In0.1875Al0.8125Sb/Zn0.5Cd0.5Se0.375Te0.625 on InAs(110)
functional: ML-HSE06 + SOC
remark: this method failed a lab check
CBO (Zn$_{0.5}$Cd$_{0.5}$Se$_{0.375}$Te$_{0.625}$ relative to In$_{0.1875}$Al$_{0.8125}$Sb): -0.56 eV

iron monoarsenide (FeAs) (P6$_{3}$/mmc, hexagonal)
functional: ML-PBEsol + SOC
room-temperature resistivity: 54 μΩ cm

strontium titanium trioxide (SrTiO$_{3}$) (Pnma, orthorhombic), Sr diffusion via vacancies, ion charge: 2, path: the easiest
functional: ML-HSE06 on a learned potential's paths
migration energy barrier: 3.55 eV

a-In$_{0.18}$Sn$_{0.05}$S$_{0.77}$
functional: ML-r²SCAN+rVV10
remark: a learned potential made the glass
E-modulus: 24.9 GPa

Ba$_{12}$Ca$_{4}$B$_{3}$C (R$\bar{3}$m, rhombohedral)
functional: ML-r²SCAN+rVV10
B$_{0}$: 13.3 GPa

Sr$_{3}$AlP$_{3}$ (Cmce, orthorhombic), Pr$_\text{Sr}$ defect
functional: ML-HSE06
remark: further charges may be stable; 4f levels left out
ε(1+/0) − E$_{v}$: 1.77 eV

NaCa$_{6}$NbBr$_{6}$O$_{6}$ (P1, triclinic)
functional: ML-r²SCANh
remark: without LO-TO splitting
highest-frequency Γ mode without LO–TO splitting: 728 cm^-1

Nd3Sn2Sb3Te2 (P4mm)
functional: ML-r²SCAN+rVV10
modulus of rigidity (G): 36.3 GPa

Tl$_{2}$YScTe$_{4}$ (Cmcm, orthorhombic)
functional: ML-r2SCAN
remark: without LO-TO splitting
highest-frequency Γ mode without LO–TO splitting: 222 cm^-1

elemental rhodium (Rh) (Fm$\bar{3}$m, cubic), isolated Pd impurity
functional: ML-r2SCAN
solution energy E$_{sol}$ (elemental solute reference): 0.32 eV

AgZnGeTe$_{3}$ (P2$_{1}$/c, monoclinic), Zn$_\text{Ge}$ defect
functional: ML-HSE06
remark: further charges may be stable
ε(0/1-) − E$_{v}$: 0.50 eV

a-La$_{0.59}$Al$_{0.22}$Si$_{0.19}$O$_{1.59}$
functional: ML-r2SCAN
remark: a learned potential made the glass
static k value: 17.6

ScPS$_{4}$ (2L)
functional: ML-r²SCAN+rVV10
remark: this method failed a lab check
interlayer separation energy: 0.229 J/m2

MoNi$_{2}$Ru (Pmmm, orthorhombic)
functional: ML-r2SCAN
formation enthalpy: 0.03 eV/atom

Na$_{5}$Gd$_{6}$O$_{18}$ (P1, triclinic)
functional: ML-r2SCAN
B$_{0}$: 77 GPa

Ce4Y2Sn3Se3 (I4/mmm)
functional: ML-r²SCAN+rVV10
B$_{0}$: 62 GPa

gallium metaphosphate (GaP$_{3}$O$_{9}$) (Cc, monoclinic)
functional: ML-r2SCAN
remark: without LO-TO splitting
highest-frequency Γ mode without LO–TO splitting: 1329 cm^-1

V$_{3}$Fe$_{2}$In (P4/mmm, tetragonal)
functional: ML-r2SCAN
B$_{0}$: 116 GPa

strontium thiocyanate (Sr(SCN)$_{2}$) (C2/c, monoclinic), N$_\text{i}$ defect
functional: ML-HSE06
remark: further charges may be stable
ε(1+/0) − E$_{v}$: 1.36 eV

ScVTa (Imma)
functional: ML-r2SCAN
formation enthalpy: 0.11 eV/atom

Mg2Zr3Sn5 (P63/mmc), (0001) surface
functional: an ML model of the study of adsorption in HSE06+D4 (starting from r²SCAN's structures)
adsorption energy E$_{ads}$ of CO calculated using HSE06 with the D4 dispersion correction: -1.20 eV

LiScAs$_{2}$O$_{7}$ (C2, monoclinic)
functional: ML-r2SCAN
high-frequency dielectric constant ε$_{∞}$: 3.23

HoAu$_{4}$ (Imma, orthorhombic)
functional: ML-r2SCAN
r2SCAN plasma frequency: 4.60 eV

amorphous SiO$_{2}$/HfO$_{2}$ stack with an oxide layer whose cations are 50% gallium and 50% thulium
functional: ML-r2SCAN
remark: a learned potential made the glass; this method failed a lab check; the HfO2 is largely crystalline
ΔV$_{th}$: -0.078 V

In$_{0.8125}$Ga$_{0.1875}$As$_{0.6875}$P$_{0.3125}$/InGaSb (50% In) on GaSb(001)
functional: ML-HSE06 + SOC
remark: this method failed a lab check
VBO (In$_{0.8125}$Ga$_{0.1875}$As$_{0.6875}$P$_{0.3125}$ relative to In$_{0.5}$Ga$_{0.5}$Sb): -0.73 eV

Tl$_{4}$InGa$_{3}$Pd$_{4}$Se$_{12}$ (P$\bar{1}$, triclinic)
functional: ML-r²SCAN+rVV10
conduction-band effective mass: 0.69 m_e

BaIn$_{2}$SnO$_{6}$ (R3, rhombohedral)
functional: ML-r²SCAN+U
remark: without LO-TO splitting
highest-frequency Γ mode without LO–TO splitting: 631 cm^-1

β-MoTe$_{2}$(001)/BaO(100) stack, fit 2
functional: ML-r²SCAN+rVV10 with HSE06 band edges
remark: this method failed a lab check
φ$_{Bn}$: 2.55 eV

Im-3m Li(100) on P-3m1 Sm2O2S(01-11)
functional: ML-r²SCAN+rVV10
remark: this method failed a lab check
work of interfacial separation: 0.81 J/m2

film of NaHoS$_{2}$(10$\bar{1}$4) on Zr$_{3}$AlN(001)
functional: ML-r²SCAN+rVV10
remark: this method failed a lab check
work of interfacial separation: 1.36 J/m2

SrMg$_{2}$N$_{2}$ (P$\bar{3}$m1, trigonal), (01$\bar{1}$1) face, from the bulk band edges
functional: ML-r2SCAN
VBM depth below vacuum: 2.93 eV

TaSe$_{2}$/1L-ZrSe$_{3}$ junction
functional: ML-r²SCAN+rVV10 with HSE06 band edges
remark: this method failed a lab check
φ$_{Bn}$: 0.90 eV